Zn7Ga (space group Fm-3m), (311) surface by ML-DFT (r2SCAN) -> γ$_{surf}$ 0.67 J/m2